Estimates for ideal, clean interfaces

According to ML-estimated r²SCAN+rVV10, the P63/mmc Nd (0001)/P-3m1 BaMg2P2 (0001) interface (remark: this method failed a lab check: work of separation) has a work of separation of 1.37 J/m^2.